Learned estimates of DFT results (not simulated directly):

Formula, Symmetry, Case, Method, Remark, Result
MnSO3 (manganous sulfite), P21/c, -, ML-DFT-r2SCAN, without LO-TO splitting, highest Γ-point phonon frequency 1096 cm⁻¹
Cs3Y(BO3)2, R3, H_i, "an ML model of the study of a defect (r²SCAN, against HSE06's band edges)", further charges may be stable, "defect formation energy for a midgap Fermi level, minimized over the allowed atomic chemical potentials 1.1 eV"
K2PO2N, P2/c, -, ML-DFT-HSE06, -, predicted Eg 5.2 eV
Pb4Al6O13, I-43m, -, ML-DFT-r2SCAN, -, average electron effective mass 0.6 m_0